Q: What does ML-r²SCAN on a learned potential's paths give for S migration by the vacancy mechanism in CuTa3S6 [P63/mcm] (path: the easiest)?
A: The migration barrier is 1.8 eV.

Q: What does ML-r²SCAN give for Li₂Ba₂Ca₂Ge₂Te₄Se₃ [#8]?
A: The electronic permittivity is 8.